Neural-network predictions for materials that may not exist

ML-r2SCAN predicts that the neutral point defect V_Fe in Fe₂ZnGa [Fm3̄m, cubic] (iron-rich environment) has a defect formation enthalpy ΔHf of 0.14 eV.